La3GaIn5 (space group P-62m, hexagonal)
functional: ML-r²SCAN
Poisson ratio: 0.29

MgGa2As2O7 (space group R32, rhombohedral)
functional: ML-r²SCAN
longitudinal sound speed: 5.4 km/s

PdCrVO6 (space group P42nm, tetragonal)
functional: ML-r²SCAN+U
electron mass (in the ab plane): 1.2 m_e

CaHfNi2Al4 (space group Amm2)
functional: ML-r²SCAN
absorption of a small sphere in water (400 to 700 nm): 16 μm²/μm³

IrNiGe2 (space group Cmcm)
functional: ML-r²SCAN
interband ε2 (0.5 eV): 28

ScRb5S8 (space group Pm, monoclinic)
functional: ML-r²SCAN+rVV10
estimated least direct gap: 2.1 eV

Zn4RhAl5 (space group P4/mmm, tetragonal)
functional: ML-r²SCAN
remark: probably metallic, and in good metals electrons carry most of the heat
minimum lattice thermal conductivity: 1.0 W/(m K)

Li3FeF6 (space group Pna21)
functional: ML-r²SCAN+U shifted to the HSE06 gap
refractive index at 589 nm: 1.5

Mg4Pd2AlAu (space group R-3m, rhombohedral)
functional: ML-r²SCAN
bulk over shear modulus: 2.5

K4Mn3F10 (space group I4/mmm, tetragonal)
functional: ML-r²SCAN+U
magnon bandwidth: 13 meV

Mg21Ti7Cu5O10 (space group C2/m, monoclinic)
functional: ML-r²SCAN
size of the spin polarisation at Fermi level: 2 %

Cs2Cu2TiTe4 (space group C222)
functional: ML-r²SCAN+rVV10
vibrational free energy (1000 K): -514 meV/atom

FrCaBiCl6 (space group P312, trigonal)
functional: ML-r²SCAN+rVV10
estimated least direct gap with spin-orbit coupling: 3.4 eV

InxAl1−xAs (x = 0.875)/InxAl1−xAs (x = 0.625) heterojunction, (001) orientation, at the in-plane lattice constant of InP
functional: ML-HSE06 with spin–orbit coupling
estimated first layer's gap: 0.6 eV

Sr3Al2P4 (space group Pnma, orthorhombic), at 300 K
functional: ML-r²SCAN+rVV10
lattice thermal conductivity in 100 nm grains: 1.8 W/(m K)

magnesium selenide (space group Pmmn, orthorhombic)
functional: ML-r²SCAN+rVV10 shifted to the HSE06 gap
onset of direct absorption at 10 per μm: 4.7 eV

Ba4BiSbRh4 (space group P4/mmm, tetragonal)
functional: ML-r²SCAN
transverse sound speed: 1.6 km/s

In2Te2S (space group Imm2, orthorhombic)
functional: ML-HSE06
electronic polarisability: 27 Å³ per formula unit

ordered Cu3Ta0.5Nb0.5Se4 (space group F-43m, cubic)
functional: ML-r²SCAN
largest clamped film e31f: 0.12 C/m²

LaV4Ru2Au (space group R-3m, rhombohedral)
functional: ML-r²SCAN
states at Fermi level with spin-orbit coupling: 0.8 per eV per atom

Cs4SrZn3CrF15 (space group Pc)
functional: ML-r²SCAN+U and HSE06
largest thickness coupling k2: 0.1 %

cubic YPd3(110)/monoclinic Cu2SnS3(010) stack
functional: ML-r²SCAN+rVV10
shortest distance across: 2.4 Å

Cs2CdV2O7 (space group P42/mnm, tetragonal)
functional: ML-r²SCAN+U
gap slope with pressure: 9 meV/GPa

Ba2LiOsO6 (space group I4/mmm, tetragonal)
functional: ML-r²SCAN
density: 7.0 g/cm³

Sc4Sn3Se (space group Pmm2, orthorhombic)
functional: ML-r²SCAN
Debye temperature: 302 K

Cs2Dy2SeS3 (space group R-3m), As on S's site, in the growth that favours it most
functional: ML-r²SCAN+rVV10 with HSE06 band edges
remark: further charges may be stable
formation energy with Fermi level at valence band top (charge 0): 1.4 eV

Li12Zr4AgMo3Au (space group P-62m)
functional: ML-r²SCAN
cohesive energy: 3.1 eV/atom

CaAs (space group P-62m)
functional: ML-r²SCAN shifted to the HSE06 gap
efficiency of an ideal solar cell 0.5 μm thick by direct absorption: 0 %

BaCrRuS3O3 (space group C2, monoclinic)
functional: ML-r²SCAN
density: 4.2 g/cm³

FrBrF6 (space group R-3, rhombohedral)
functional: ML-r²SCAN
distance to the next conduction band: 0.0 eV

CuTiS (space group Pnma, orthorhombic), neutral S monovacancy (V_S), S-rich
functional: ML-r²SCAN
unrelaxed formation energy: 4.1 eV

MoTa2OS6Cl6 (space group P-1, triclinic)
functional: ML-r²SCAN+rVV10
estimated band gap with spin-orbit coupling: 1.6 eV